These calculated values have been blurred a little, so none is exact.

Next is substitutional P on Si site 1 (4 Ti and 1 Si neighbors) in the film of the amorphous Ti0.50Si0.50/Si contact (sample 1), where approximate HSE06 + SOC puts the segregation energy ΔE_seg vs. bulk at -1.14 eV.
For B substituting for Al or Ga at the AlAs/GaAs(001) interface (1.56×10¹⁴ cm⁻²), approximate HSE06 gives the energy at the Al site in bulk AlAs relative to the main interface site as about 0.12 eV.
What does approximate r2SCAN give for the energy of the interstitial configuration in the interior of silicon, measured from the primary interface site of substitutional N on Ge or Si sites at the Ge/Si(111) interface (1.95×10¹⁴ cm⁻²) (remark: another sort of site lies lower)? -0.14 eV.
For Li on Al's site next to interstitial H in wurtzite AlN (P63mc), we find the approximate HSE06 trap level Et − Ev (-/3-) to be 5.20 eV.
Within approximate HSE06, the barrier to long-range migration in three dimensions for diffusion of Ga-site Y via Ga vacancies in GaSb (3- charge state) (remark: The lowest form's or the saddle's largest moves, in the smaller cell and then in HSE06, add up to over 0.8 Å, so HSE06's value is less sure) comes to about 2.1 eV.
The approximate HSE06 prediction for the association energy (EF at midgap, energy released on pairing) of a F-for-O substitution next to a La-for-Zr substitution in monoclinic ZrO2 is 0.65 eV.
Based on approximate HSE06, the migration energy along [0 0 1] for He diffusing interstitially in rutile TiO2 (neutral charge state) is estimated at about 0.1 eV.
With exchange and correlation described by approximate r2SCAN (Ansatz, on a learned potential's structure, mesh ang: 32), the average segregation energy per defect for the Σ17(410) GB of Cu containing a monovacancy at the spacious Cu site is 0.01 eV.
The approximate r2SCAN upper limit on E_mig for (0 1 0) in-plane diffusion for S migration by the interstitial mechanism in HfO2 (Pca21, polar orthorhombic, charge +2) is about 1.31 eV.
For reference, the approximate r2SCAN trap level Et − Ev (0/2-) for a Hf-for-La substitution next to a Si-for-La substitution in hexagonal La2O3 (P-3m1) (remark: the host may rearrange around Hf_La–Si_La(0); Hf_La–Si_La(-2) has rearranged away from the named sites; the host may rearrange around Hf_La–Si_La(-2)) is about 4.08 eV.
When a Sb-for-Si substitution next to O in an interstitial position in zinc-blende SiGe (ordered alloy) is treated with approximate HSE06, the association energy (neutral pair from neutral constituents, energy released on pairing) is 0.0 eV.
Here the segregation energy ΔE_seg vs. bulk for the C dopant occupying void site 1, surrounded by 3 Ti and 1 Ge atoms, in the film of amorphous-Ti0.50Ge0.50-on-Ge contact sample 2 is given by approximate HSE06 + SOC as -0.92 eV.
According to approximate HSE06, the association energy (neutral pair from neutral constituents, energy released on pairing) for a La-for-Zr substitution next to F in an interstitial position in baddeleyite (ZrO2) (remark: the host may rearrange around La_Zr–F_i(0); the host may rearrange around F_i(0); F_i can rearrange into a lower defect) equals about 2.05 eV.
With approximate r2SCAN, the ΔE vs. main interface site (Si site, atomic layer 5 of Si) for substitutional Pb on Ge or Si sites at the Ge/Si(110) interface (1.59×10¹⁴ cm⁻²) is 0.0 eV.
For H diffusing interstitially in θ-Al2O3 (1- charge state), we find the approximate r2SCAN upper bound on the 3D migration barrier to be about 1.54 eV.
Approximate HSE06 association energy (Vac_C⁻ + Vac_C⁻ → (Vac_C–Vac_C)²⁻, energy released on pairing) for the divacancy in C (Fd-3m): about 3.2 eV.
For a Hf-for-Zr substitution next to a vacant O site in m-ZrO2, the approximate PBE0 association energy (Hf_Zr⁰ + Vac_O⁺ → (Hf_Zr–Vac_O)⁺, energy released on pairing) is about 0.3 eV.
